Estimates from a network trained on simulations for materials that may not exist (not calculations):

With ML-r2SCAN with HSE06 band edges, we obtain for sulfur incorporated on the phosphorus sublattice (S_{P}) in IrP2 (P21/c) (remark: further charges may be stable) a trap level Et − Ev (0/+) of 1.13 eV. With ML-DFT-HSE06, we obtain for aluminum incorporated on the zinc sublattice (Al_{Zn}) in CdZn3S4 (P-43m) (remark: further charges may be stable) a trap level Et − Ev (0/+) of 2.91 eV. Calculations on Sn vacancy in Ag2CdSnSeS3 (Cm) with ML-DFT-HSE06 (remark: further charges may be stable) yield a trap level Et − Ev (0/+) of 0.75 eV. With ML-r2SCAN with HSE06 band edges, we obtain for interstitial O in HfTiO4 (P21) (remark: further charges may be stable) a trap level Et − Ev (0/+) of 1.14 eV. Calculations on a potassium-on-germanium antisite defect (K_{Ge}) in K5GeAs3 (Pnma) with ML-r2SCAN with HSE06 band edges (remark: further charges may be stable) yield a trap level Et − Ev (0/+) of 0.53 eV. With ML-r2SCAN+rVV10 with HSE06 band edges, we obtain for yttrium incorporated on the barium sublattice (Y_{Ba}) in Ba5Se4Te (Immm) (remark: further charges may be stable) a trap level Et − Ev (0/+) of 2.58 eV. With ML-DFT-HSE06, we obtain for hydrogen at an interstitial site (H_{i}) in Na2Se (Fm-3m) (remark: further charges may be stable) a trap level Et − Ev (0/+) of 1.79 eV. With ML-r2SCAN with HSE06 band edges, we obtain for europium incorporated on the lithium sublattice (Eu_{Li}) in cation-ordered rock salt Li3NbO4 (remark: further charges may be stable) a trap level Et − Ev (0/+) of 4.72 eV. Calculations on zinc incorporated on the copper sublattice (Zn_{Cu}) in Cu3TaS4 (Pmn21) with ML-DFT-HSE06 (remark: further charges may be stable) yield a trap level Et − Ev (0/+) of 1.77 eV. Calculations on fluorine incorporated on the tellurium sublattice (F_{Te}) in W3Te2Se4 (P-6m2) with ML-r2SCAN+rVV10 with HSE06 band edges (remark: further charges may be stable) yield a trap level Et − Ev (0/+) of 0.99 eV. Calculations on thulium incorporated on the zinc sublattice (Tm_{Zn}) in HgZn2S3 (Fdd2) with ML-DD-RSH-CAM (remark: further charges may be stable; 4f levels left out) yield a trap level Et − Ev (0/+) of 2.55 eV. Calculations on indium incorporated on the cadmium sublattice (In_{Cd}) in Zn2Cd3SeS4 (I-4m2) with ML-DFT-HSE06 (remark: further charges may be stable) yield a trap level Et − Ev (0/+) of 2.20 eV. With ML-DFT-HSE06, we obtain for As on Hg's site in Ga12Hg3Ge2As20Se17 (P21) (remark: further charges may be stable) a trap level Et − Ev (0/+) of 0.82 eV. Calculations on nitrogen incorporated on the tin sublattice (N_{Sn}) in Hf3Sn4GeS16 (P-3m1) with ML-DFT-HSE06 (remark: further charges may be stable) yield a trap level Et − Ev (0/+) of 0.67 eV. Calculations on a native fluorine interstitial (F_{i}) in PbCl2-type CdF2 with ML-DFT-HSE06 (remark: further charges may be stable) yield a trap level Et − Ev (0/+) of 0.94 eV. Calculations on O on Se's site in BiSe2 (C2/m) with ML-DD-RSH-CAM (remark: further charges may be stable) yield a trap level Et − Ev (0/+) of 0.06 eV. With ML-r2SCAN with HSE06 band edges, we obtain for holmium incorporated on the cadmium sublattice (Ho_{Cd}) in Na14Cd2O9 (P-3) (remark: further charges may be stable; 4f levels left out) a trap level Et − Ev (0/+) of 2.82 eV. Calculations on Tm on Ag's site in Ag2GaAlO4 (P-3m1) with ML-DFT-HSE06 (remark: further charges may be stable; 4f levels left out) yield a trap level Et − Ev (0/+) of 2.29 eV. With ML-r2SCAN with HSE06 band edges, we obtain for a missing oxygen atom (v_{O}) in Ga2O3 (Ia-3) (remark: further charges may be stable) a trap level Et − Ev (0/+) of 3.41 eV. Calculations on Mg on B's site in B3PS3 (C2221) with ML-DD-RSH-CAM (remark: further charges may be stable) yield a trap level Et − Ev (0/+) of 0.32 eV. Calculations on nickel incorporated on the copper sublattice (Ni_{Cu}) in wurtz-stannite Cu2HgSiS4 with ML-DFT-HSE06 (remark: further charges may be stable) yield a trap level Et − Ev (0/+) of 0.74 eV. With ML-DFT-HSE06, we obtain for hydrogen at an interstitial site (H_{i}) in Pb2Ti3O8 (C2/m) (remark: further charges may be stable) a trap level Et − Ev (0/+) of 2.43 eV. Calculations on germanium incorporated on the tin sublattice (Ge_{Sn}) in Mg2Sn2As3P (C2) with ML-DFT-HSE06 (remark: further charges may be stable) yield a trap level Et − Ev (0/+) of 0.01 eV. With ML-DFT-HSE06, we obtain for antimony incorporated on the germanium sublattice (Sb_{Ge}) in MgGeO3 (C2/c) (remark: further charges may be stable) a trap level Et − Ev (0/+) of 3.18 eV.